Rough figures, taken from calculations and perturbed at random.

The approximate r2SCAN value of the E(d = 5.51 Å) − E(nearest pair) for q = 0 (lowest found) for the Zr-Sr pair (Zr(La)–Sr(La)) in A-type lanthana is about 0.06 eV.
In the case of N on O's site next to a vacancy of O in monoclinic ZrO2 (P21/c), the E(d = 4.05 Å) − E(nearest pair) for q = +1 (lowest found) from approximate r2SCAN is about 0.56 eV.
Based on approximate r2SCAN, the E(d = 4.07 Å) − E(nearest pair) for q = -4 (lowest found) for the Sr-C pair (Sr(Hf)–C(O)) in ferroelectric orthorhombic hafnia is estimated at -1.14 eV.
The predicted E(d = 4.57 Å) − E(nearest pair) for q = +1 (lowest found) for the vacancy-La pair (V(O)–La(Zr)) in m-zirconium dioxide, using approximate r2SCAN, is 0.7 eV.
According to approximate r2SCAN, the E(d = 4.37 Å) − E(nearest pair) for q = -2 (lowest found) for the Li-B pair (Li(Al)–B(Al)) in AlN (aluminum nitride) equals about 0.2 eV.
Going by approximate r2SCAN, the E(d = 5.67 Å) − E(nearest pair) for q = +1 (lowest found) for the Te-N pair (Te(As)–N(As)) in GaAs (gallium arsenide) should be -0.1 eV.
Applied to the vacancy-Ge pair (V(Y)–Ge(Y)) in cubic yttria, approximate r2SCAN gives the E(d = 5.35 Å) − E(nearest pair) for q = -2 (lowest found) as 0.8 eV.
For Hf on Si's site next to Mg on Si's site in β-Si3N4 (P63/m), the E(d = 3.89 Å) − E(nearest pair) for q = -2 (lowest found) expected from approximate r2SCAN is about -0.63 eV.
The approximate r2SCAN functional places the E(d = 3.61 Å) − E(nearest pair) for q = 0 (lowest found) for the vacancy-Zn pair (V(O)–Zn(Sn)) in rutile tin dioxide (P4_2/mnm, No. 136) at 1.29 eV.
If you need the E(d = 5.45 Å) − E(nearest pair) for q = +1 (lowest found) for Sb on Si's site next to Sn on Si's site in diamond cubic Si (Fd-3m), approximate r2SCAN gives -0.23 eV.
With the approximate r2SCAN functional, the E(d = 3.52 Å) − E(nearest pair) for q = 0 (lowest found) for N on O's site next to Zn on Cu's site in Cu2O (Pn-3m) works out to 0.0 eV.
For the E(d = 4.52 Å) − E(nearest pair) for q = 0 (lowest found) of the vacancy-Ba pair (V(O)–Ba(Hf)) in monoclinic hafnia, approximate r2SCAN yields about 2.30 eV.
For the Zn-Si pair (Zn(Ga)–Si(Ga)) in β-gallium(III) oxide, the E(d = 4.34 Å) − E(nearest pair) for q = 0 (lowest found) expected from approximate r2SCAN is 0.5 eV.
Estimated E(d = 4.16 Å) − E(nearest pair) for q = -3 (lowest found) for the Y-C pair (Y(Hf)–C(O)) in ferroelectric orthorhombic hafnia (approximate r2SCAN): about -0.67 eV.
For the S-Na pair (S(O)–Na(Zn)) in ZnO (zinc oxide), approximate r2SCAN gives the E(d = 3.79 Å) − E(nearest pair) for q = -1 (lowest found) as about -0.06 eV.
In approximate r2SCAN, the E(d = 3.23 Å) − E(nearest pair) for q = 0 (lowest found) associated with the Sc-As pair (Sc(Ga)–As(N)) in GaN (gallium nitride) is about -0.67 eV.
